{"compound": "hexagonal W3AlGe2", "space_group": "P63/mmc", "method": "ML-r²SCAN", "mean imaginary part of the interband dielectric function from 800 to 2500 nm": 29.2}
{"compound": "tetragonal CsYScThTe2", "space_group": "P4mm", "method": "ML-r²SCAN", "mean imaginary part of the interband dielectric function from 800 to 2500 nm": 17.5}
{"compound": "triclinic Re4Ga11", "space_group": "P-1", "method": "ML-r²SCAN", "mean imaginary part of the interband dielectric function from 800 to 2500 nm": 12.8}
{"compound": "ErHf2In4CoSn", "space_group": "Cmcm", "method": "ML-r²SCAN", "mean imaginary part of the interband dielectric function from 800 to 2500 nm": 34.4}
{"compound": "NAu4", "space_group": "I4/m", "method": "ML-r²SCAN", "mean imaginary part of the interband dielectric function from 800 to 2500 nm": 21.3}
{"compound": "Ba2AgPd3Ge4", "space_group": "P422", "method": "ML-r²SCAN", "mean imaginary part of the interband dielectric function from 800 to 2500 nm": 35.9}
{"compound": "tetragonal Sr2Pt4Sn3Rh", "space_group": "P-4m2", "method": "ML-r²SCAN", "mean imaginary part of the interband dielectric function from 800 to 2500 nm": 38.1}
{"compound": "trigonal Sc3Mn2Sb3Se3S", "space_group": "P3m1", "method": "ML-r²SCAN", "mean imaginary part of the interband dielectric function from 800 to 2500 nm": 7.6}
{"compound": "rhombohedral Ca2Rh3Ta", "space_group": "R-3m", "method": "ML-r²SCAN", "mean imaginary part of the interband dielectric function from 800 to 2500 nm": 33.6}
{"compound": "tetragonal Hf3TiZn2", "space_group": "P4/mmm", "method": "ML-r²SCAN", "mean imaginary part of the interband dielectric function from 800 to 2500 nm": 34.3}
{"compound": "rhombohedral Pd2PtSi4", "space_group": "R-3m", "method": "ML-r²SCAN", "mean imaginary part of the interband dielectric function from 800 to 2500 nm": 20.7}
{"compound": "Sr4CuInP", "space_group": "C2/m", "method": "ML-r²SCAN", "mean imaginary part of the interband dielectric function from 800 to 2500 nm": 16.0}
{"compound": "orthorhombic Y2MgSi2", "space_group": "Cmmm", "method": "ML-r²SCAN", "mean imaginary part of the interband dielectric function from 800 to 2500 nm": 20.1}
{"compound": "tetragonal In2MoCr", "space_group": "P4/mmm", "method": "ML-r²SCAN", "mean imaginary part of the interband dielectric function from 800 to 2500 nm": 26.3}
{"compound": "orthorhombic In4Sb3", "space_group": "Pbam", "method": "ML-r2SCAN+rVV10", "mean imaginary part of the interband dielectric function from 800 to 2500 nm": 43.3}
{"compound": "cubic As3P2Ir4Pd5Rh6", "space_group": "Fm-3", "method": "ML-r²SCAN", "mean imaginary part of the interband dielectric function from 800 to 2500 nm": 45.3}